Crystal, Space group, Method, Electron effective mass m* [mₑ]
hafnium molybdate, P-3m1, ML-r2SCAN+rVV10, 1.0
Am3 Bi2 Cr3 Mg1 O22, Pbcm, ML-DFT-r2SCAN, 13